# Estimates from a network trained on simulations for known or invented materials

ML-HSE06 + SOC gives the In0.1875Ga0.8125N/Mg0.3125Zn0.6875O interface, (0001) orientation, at the in-plane lattice constant of GaN (remark: this method failed a lab check) a conduction band offset E_c(Mg0.3125Zn0.6875O) − E_c(In0.1875Ga0.8125N) of 0.60 eV.
ML-HSE06 + SOC predicts that the In0.9375Ga0.0625As/In0.125Al0.375Ga0.5Sb interface, (001) orientation, at the in-plane lattice constant of GaSb (remark: this method failed a lab check) has a conduction band offset E_c(In0.125Al0.375Ga0.5Sb) − E_c(In0.9375Ga0.0625As) of 1.24 eV.
ML-HSE06 + SOC predicts that the Si0.53125Ge0.46875/Si0.0625Ge0.9375 interface, (110) orientation, at the in-plane lattice constant of Ge (remark: this method failed a lab check) has a conduction band offset E_c(Si0.0625Ge0.9375) − E_c(Si0.53125Ge0.46875) of 0.15 eV.
ML-HSE06 + SOC predicts that the Zn0.6875Mg0.3125S/Zn0.8125Cd0.1875S0.75Se0.25 interface, (110) orientation, at the in-plane lattice constant of Al0.5Ga0.5As (remark: this method failed a lab check) has a conduction band offset E_c(Zn0.8125Cd0.1875S0.75Se0.25) − E_c(Zn0.6875Mg0.3125S) of -0.32 eV.